A fitted model's guesses for materials that may not exist (not simulated directly)

Calculations on SnAuY [No. 186] with ML-r2SCAN yield a mean interband ε2 from 800 to 2500 nm of 11.7.
With ML-r2SCAN, we obtain for Cr2Fe6Ge [No. 71] a mean interband ε2 from 800 to 2500 nm of 49.0.
Calculations on Zn17CaBa [No. 160] with ML-r2SCAN yield a mean interband ε2 from 800 to 2500 nm of 62.1.
With ML-r2SCAN, we obtain for AlLa2Zr3 [No. 123] a mean interband ε2 from 800 to 2500 nm of 50.4.
Calculations on Rh3Ru3Ta2 [No. 47] with ML-r2SCAN yield a mean interband ε2 from 800 to 2500 nm of 41.2.
Calculations on InCuNiHf [No. 216] with ML-r2SCAN yield a mean interband ε2 from 800 to 2500 nm of 29.7.
With ML-r2SCAN, we obtain for Sr3Ca2Cu [Immm] a mean interband ε2 from 800 to 2500 nm of 26.1.
Calculations on Tb5InTe9S [P21/m] with ML-r2SCAN+rVV10 yield a mean interband ε2 from 800 to 2500 nm of 5.4.